Learned estimates of DFT results for real and hypothetical materials (not simulated directly):

We ran ML-r²SCAN on the crystalline WVC2–a-Al2O3 interface (remark: a learned potential made the glass) and found that its unrelaxed work of separation is 0.93 J/m².

When amorphous hafnium boron oxynitride (B/(Hf+B) = 0.18, N/(N+O) = 0.48) is calculated with ML-r2SCAN with HSE06's shift (remark: a learned potential made the glass; this method failed a lab check), the predicted Tauc gap is 3.39 eV.